Estimated by a model fitted to DFT

crystal & theory & work of separation [J/m²] \\
\hline
LaMg(100) [Pm-3m] on a zinc(0001) [P63/mmc] substrate & ML-estimated r²SCAN+rVV10 & 2.24 \\
Ir3Ge7(110) [Im-3m] on a ruthenium aluminide (110) [Pm-3m] substrate & ML-estimated r²SCAN+rVV10 & 3.71 \\